Rough figures, taken from calculations and perturbed at random.

Based on approximate r²SCAN with HSE06 band edges, the hole Schottky barrier for Al3Mg on amorphous Al2O3 (remark: a learned potential made the glass; doubtful) is estimated at about 5.1 eV.
In approximate r²SCAN with HSE06 band edges, the hole Schottky barrier associated with the HfSi/BP(001) contact (remark: this method failed a lab check: a barrier's change between two contacts on one III–V crystal; this method failed a lab check: a barrier's change between two nitrides or other such compounds on Si or Ge) is 1.16 eV.
The approximate r²SCAN with HSE06 band edges value of the hole Schottky barrier for the TiSi/Si(110) contact, with segregated C (remark: this method failed its lab check) is about 1.17 eV.
Modelling the Sb/AlAs(110) contact (remark: this method failed a lab check: a barrier's change between two contacts on one III–V crystal; this method failed a lab check: a barrier's change between two nitrides or other such compounds on Si or Ge) with approximate r²SCAN with HSE06 band edges, one finds that the hole Schottky barrier is about 1.1 eV.
The approximate r²SCAN+rVV10 with HSE06 band edges hole Schottky barrier for an orthorhombic Nb3B4(001) contact on orthorhombic SrCaGe(100) (remark: this method failed a lab check: a barrier's change between two metals on one substrate) is about 0.67 eV.
We consider P63/mmc Ta3AlC2(0001) on I-42m Cu2ZnGeSe4(101) (remark: this method failed a lab check: a barrier's change between two metals on one substrate), for which the approximate r²SCAN+rVV10 with HSE06 band edges hole Schottky barrier is 1.45 eV.
The hole Schottky barrier for the AuIn2/In2AsP(110) contact (remark: this method failed its lab check), according to approximate r²SCAN with HSE06 band edges, is about 0.05 eV.
For the Sc5Sn3/CdS(000-1) contact (remark: this method failed its lab check), the hole Schottky barrier expected from approximate r²SCAN with HSE06 band edges is about 2.14 eV.
Next is the TiPt3/N-terminated diamond(001) contact (remark: this method failed its lab check), where approximate r²SCAN with HSE06 band edges puts the hole Schottky barrier at 1.7 eV.
The entry for a tetragonal TiAl(101) contact on orthorhombic AlInN2(010) [wurtzite (10-10)] (remark: this method failed a lab check: a barrier's change between two metals on one substrate) records the approximate r²SCAN+rVV10 with HSE06 band edges hole Schottky barrier as 1.67 eV.
Within the approximate r²SCAN with HSE06 band edges approximation, the hole Schottky barrier for the Hf5Ge3/6H-SiC(000-1) contact (remark: this method failed its lab check) takes the value about 1.77 eV.
System: a monoclinic Ni3Sn4(100) contact on tetragonal Cu2ZnGeS4(001) (remark: this method failed a lab check: a barrier's change between two metals on one substrate); functional: approximate r²SCAN+rVV10 with HSE06 band edges; hole Schottky barrier: about 1.28 eV.
Entry for Y5Sn3 on GaN(0001) (remark: this method failed its lab check): approximate r²SCAN with HSE06 band edges hole Schottky barrier = 2.4 eV.
The valence-edge offset (hole barrier) for GaN covered by amorphous TixZr1−xO2 (x = 0.8) (remark: a learned potential made the glass), according to approximate r²SCAN with hybrid band edges, is 0.38 eV.
In this work, the hole Schottky barrier for a fcc Rh(100) contact on tetragonal CdSnP2(100) (remark: this method failed a lab check: a barrier's change between two metals on one substrate) at the approximate r²SCAN+rVV10 with HSE06 band edges level is 0.7 eV.
